Surrogate-model predictions

θ-Al2O3 in C2/m, substitutional Mg on the Al site with Zr on the Al sublattice as its nearest neighbour by estimated HSE06 (remark: shallow levels aren't counted) → position of the 0/-1 level above the VBM 5.87 eV
m-HfO2, 1NN complex of Nb substituting for Hf with substitutional Fe on the Hf site by ML-estimated HSE06 (remark: shallow levels aren't counted) → transition level above valence band (0/-1) 3.05 eV
α-quartz SiO2, Zr on Si's site next to interstitial N by ML-predicted HSE06 (remark: shallow levels aren't counted) → energy of the +1/0 transition above the valence band top 2.68 eV
h-BN in P63/mmc, nearest-neighbor pair of a lithium interstitial and tantalum replacing a boron atom by ML-estimated HSE06 (remark: shallow levels aren't counted) → transition level above valence band (+1/0) 3.78 eV
hexagonal La2O3, S substituting for O beside Hf replacing a La atom by ML-HSE06 (remark: shallow levels aren't counted) → ε(+7/+5) referenced to the valence band edge 1.04 eV
wurtzite GaN, nearest-neighbor pair of an extra, interstitial O atom and Mg replacing a Ga atom by estimated HSE06 (remark: shallow levels aren't counted) → ε(+1/0) − E_V 0.21 eV
4H-SiC in P63mc, I-on-Si substitution in the first coordination shell of As occupying one Si site by ML-estimated HSE06 (remark: shallow levels aren't counted) → thermodynamic +2/+1 level above the valence band 2.05 eV
monoclinic ZrO2, Zn_Zr-V_O pair by ML-HSE06 (remark: shallow levels aren't counted) → ε(0/-2) above the valence band maximum 4.29 eV
wurtzite AlN in P63mc, Ge_Al-Fe_i complex by ML-HSE06 (remark: shallow levels aren't counted) → thermodynamic +3/+2 level above the valence band 0.53 eV
Si2N2O in Cmc21, P_Si-Be_i complex by ML-predicted HSE06 (remark: shallow levels aren't counted) → ε(-1/-3) − E_V 6 eV
HfZrO4 in Pc, interstitial Cr next to interstitial N, an ordered alloy by ML-predicted HSE06 (remark: shallow levels aren't counted) → ε(+4/+3) above the valence band maximum 1.68 eV
fluorite CaF2, F monovacancy and As on the Ca sublattice on neighbouring sites by surrogate HSE06 (remark: shallow levels aren't counted) → location of ε(+3/+2) above the valence band edge 2.02 eV
zinc-blende GaAs, Ca on Ga's site next to Si on As's site by ML-estimated HSE06 (remark: shallow levels aren't counted) → E(-1/-2) − E_VBM 0.63 eV
rhombohedral LaAlO3 in R-3c, V_Al-V_La complex by ML-HSE06 (remark: shallow levels aren't counted) → thermodynamic -2/-3 level above the valence band 1.22 eV
ZrSiO4 in I41/amd, vacant Zr site immediately neighbouring W occupying one Zr site by ML-HSE06 (remark: shallow levels aren't counted) → transition level for 0/-2 relative to the VBM 1.44 eV
zinc-blende InP, Cl_P substitutional defect with Zr substituting for In as its nearest neighbour by ML-predicted HSE06 (remark: shallow levels aren't counted) → +1/0 thermodynamic level (from VBM) 1.35 eV
rock-salt MgO, single Sn atom replacing Mg and C at a site normally held by Mg side by side by estimated HSE06 (remark: shallow levels aren't counted) → 0/-1 level relative to the VBM 5.2 eV
anatase TiO2 in I41/amd, Y_Ti substitution beside gallium replacing a titanium atom by ML-predicted HSE06 (remark: shallow levels aren't counted) → ε(-1/-2) − E_V 1.23 eV
zircon-type HfSiO4, As_O-Ga_Si complex by estimated HSE06 (remark: shallow levels aren't counted) → +1/0 level relative to the VBM 2.54 eV
β-Ga2O3 in C2/m, S in place of one O atom next to Te on the O site by ML-predicted HSE06 (remark: shallow levels aren't counted) → thermodynamic +4/+2 level above the valence band 1.12 eV
wurtzite ZnO in P63mc, Sb in place of one Zn atom next to Zn at an O site by estimated HSE06 (remark: shallow levels aren't counted) → +2/+1 level relative to the VBM 1.5 eV
α-quartz GeO2, complex of I on the O site and substitutional K on the Ge sublattice by ML-estimated HSE06 (remark: shallow levels aren't counted) → (-1/-2) level measured from the valence band maximum 3.03 eV
silicon, complex of silver in place of one silicon atom and substitutional selenium on the silicon sublattice by surrogate HSE06 (remark: shallow levels aren't counted) → ε(+1/0) referenced to the valence band edge 0.42 eV
diamond (C), extra, interstitial Cu atom beside substitutional Al on the C sublattice by surrogate HSE06 (remark: shallow levels aren't counted) → location of ε(+1/0) above the valence band edge 0.36 eV